Estimated by a model fitted to DFT

| formula | theory | remark | work of separation [J/m²] |
|---|---|---|---|
| I-42d CuInSe<sub>2</sub>(101)/I4<sub>1</sub>/amd HfSiO<sub>4</sub>(100) junction | ML-r2SCAN+rVV10 | - | 0.4 |
| Fd-3m LuRh2(111) on P6/mmm ScB2(11-20) | ML-r2SCAN+rVV10 | - | 4.3 |
| P4<sub>2</sub>/n Hf<sub>3</sub>Ge(110)/R-3c Ga<sub>2</sub>O<sub>3</sub>(01-12) junction | ML-r2SCAN+rVV10 | this method failed a lab check: work of separation | 4 |
| P6/mmm MgB<sub>2</sub>(10-11)/I4<sub>1</sub>/amd Mo<sub>2</sub>N(001) junction | ML-r2SCAN+rVV10 | - | 3.1 |
| Im-3m Mo(110)/I4/mcm Fe<sub>2</sub>B(001) junction | ML-r2SCAN+rVV10 | - | 5.4 |
| Pm-3m HoTl(110)/C2/m NbSb<sub>2</sub>(20-1) junction | ML-r2SCAN+rVV10 | - | 1.9 |
| P4/mmm TiAl(001)/Fm-3m SrS(100) junction | ML-r2SCAN+rVV10 | this method failed a lab check: work of separation | 1.2 |
| R-3m Sb(0001) on Fm-3m Pd(111) | ML-r2SCAN+rVV10 | - | 2.2 |
| R32 Ni<sub>3</sub>S<sub>2</sub>(21-31)/R-3m As(0001) junction | ML-r2SCAN+rVV10 | - | 0.3 |
| P-6m2 MoP(10-10)/P6<sub>3</sub>/mmc ZrNi<sub>3</sub>(10-10) junction | ML-r2SCAN+rVV10 | - | 4.1 |
| P2<sub>1</sub>3 PdGa(111)/Fm-3m Ag(100) junction | ML-r2SCAN+rVV10 | - | 2.3 |
| I4/mcm TiSb<sub>2</sub>(112)/P4/mmm MnIr(101) junction | ML-r2SCAN+rVV10 | - | 2.8 |